{"compound": "NiPtSi2", "space_group": "Pmc21", "method": "ML-r2SCAN", "bulk resistivity at room temperature [μΩ-cm]": 18}
{"compound": "amorphous Zr19Si81 (at.%)", "method": "ML-r2SCAN", "remark": "a learned potential made the glass; the modulus is about 15% above a fully relaxed glass's", "Young's modulus [GPa]": 110}
{"compound": "LaSb2", "space_group": "No. 58", "system": "(101)-oriented surface", "method": "ML-r2SCAN", "E_vac − EF [eV]": 4.0}
{"compound": "β-Al0.75Ga1.25O3/β-Al1.5Ga0.5O3, coherently strained to (−201)-oriented β-AlIn0.5Ga0.5O3", "method": "an ML model of a dielectric-dependent hybrid + SOC", "remark": "this method failed a lab check", "conduction-band offset (β-Al1.5Ga0.5O3 minus β-Al0.75Ga1.25O3) [eV]": 0.6}
{"compound": "Hf10BeMg4O25", "space_group": "No. 37", "method": "ML-r2SCAN", "formation enthalpy [eV/atom]": -3.6}
{"compound": "AuAg6Li", "space_group": "No. 123", "method": "ML-PBEsol + SOC", "bulk resistivity at room temperature [μΩ-cm]": 3.9}
{"compound": "ScAs", "space_group": "Fm-3m", "system": "(111) surface", "method": "ML-r2SCAN", "E_vac − EF [eV]": 2.5}
{"compound": "Lu3Ga on amorphous HfO2", "method": "ML-r2SCAN", "remark": "a learned potential made the glass; this method failed a lab check", "effective work function of the metal on the dielectric [eV]": 3.3}
{"compound": "Ba5Mg3Ge3Te9Se3", "space_group": "R-3m", "method": "ML-r2SCAN and r2SCAN+rVV10", "static k value": 20}
{"compound": "TiZrB4", "space_group": "No. 191", "system": "(10-12)-oriented surface", "method": "ML-r2SCAN", "surface energy [J/m²]": 3.1}
{"compound": "Cu3Au(111)–Al2SiO5(101) (andalusite structure) interface", "method": "ML-r2SCAN+rVV10 with HSE06 band edges", "φBn [eV]": 3.0}
{"compound": "Ti12AsAu3C8", "space_group": "No. 194", "system": "(10-10)-oriented surface", "method": "ML-r2SCAN+rVV10", "surface energy [J/m²]": 2.2}